Machine-learning estimates, not calculations

monoclinic HfO2, interstitial H next to an extra, interstitial Li atom by ML-predicted HSE06 → binding energy (positive if they attract) (H_i(-1) + Li_i(-1) → H_i–Li_i(-2)) 0.06 eV
4H-SiC, Cl_Si-In_Si pair by ML-predicted HSE06 → defect-pair binding energy for Cl_Si(0) + In_Si(-1) → Cl_Si–In_Si(-1) 0.45 eV